Cu2Ge (space group No. 129); ML-DFT-r2SCAN; phonon-limited resistivity at 300 K 9.1 μΩ cm
ZnMn2S4 (space group No. 227); ML-DFT-PBEsol; phonon-limited resistivity at 300 K 87 μΩ cm
La5Se4O (space group No. 166); ML-DFT-PBEsol; phonon-limited resistivity at 300 K 43.0 μΩ cm
Sc2NbMoC3H (space group No. 160); ML-DFT-PBEsol; phonon-limited resistivity at 300 K 50 μΩ cm